The ML-estimated volume per atom of BaAg2O2 (I4/mmm, #139) is 19.25 Å³/atom (room temperature).